Predictions of a model fitted to DFT for materials that may not exist (not simulated directly)

With an ML model of a dielectric-dependent hybrid with spin–orbit coupling, we obtain for the interface of β-(Al<sub>0.125</sub>Ga<sub>0.875</sub>)<sub>2</sub>O<sub>3</sub> with β-Al<sub>0.5</sub>In<sub>0.5</sub>GaO<sub>3</sub>, pseudomorphic on β-Ga<sub>2</sub>O<sub>3</sub>(010) (remark: this method failed a lab check) an electron barrier from the first layer into the second of -0.36 eV.
With ML-r2SCAN with HSE06 band edges, we obtain for AlGaN<sub>2</sub>(10-10) covered by TiZn<sub>3</sub> (remark: this method failed a lab check) an electron barrier of 1.38 eV.